Every entry in this file is a machine-learned estimate of what the listed functional would return, not a calculated or measured result. Some random noise has been added.

The value we adopt for the ML-predicted DFT (r2SCAN) bulk-to-interface segregation energy of YGa (relaxed from COD 2310244) on Ge(100) with substitutional carbon on the Ge site at the interface (remark: an idealized interface) is about -1.0 eV.
Entry for an Y_Si-Taᵢ pair in disilicon dinitride oxide (#36): ML-predicted hybrid DFT (HSE06) association energy for neutral pair from neutral constituents (positive if bound) = 5.6 eV.
For the interface between Mo(110) and bixbyite-structured Sc2O3(110) containing fluorine at a dose of 2.9e14 cm^-2 (remark: not checked against measurements), we find the ML-predicted DFT (r2SCAN) relaxed work of adhesion to be 1.4 J/m².
For reference, the ML-predicted hybrid DFT (HSE06) binding energy of the complex for neutral pair from neutral constituents (energy released on pairing) for Si on O's site next to interstitial Al in rutile GeO2 (P42/mnm) is about -0.5 eV.
The ML-predicted hybrid DFT (HSE06) functional places the binding energy (positive if they attract) (between neutral defects) for La on Ge's site next to S on Ge's site in zinc-blende SiGe (F-43m, an ordered alloy) at about 1.72 eV.
The short answer is that the ML-predicted DFT (r2SCAN) relaxed work of separation (impurity left on the energetically preferred surface) for Ir(111)/spinel-structured ZnGa2O4(001) with hydrogen at 0.52 monolayer coverage between film and substrate (remark: not checked against measurements) is 0.6 J/m².
With the ML-predicted DFT (r2SCAN) functional, the segregation energy (final minus initial energy as the dopant leaves the semiconductor interior for the best interface site) for Cr (bcc) on Si(111) with an extra chlorine atom between lattice sites at the interface (remark: an idealized interface) works out to -3.22 eV.
If you need the relaxed film-substrate work of separation for rock salt-structured VN(110) covered first with an amount of nitrogen equivalent to 0.42 ML and then with Ni(111) (remark: not checked against measurements), ML-predicted DFT (r2SCAN) gives 2.4 J/m².
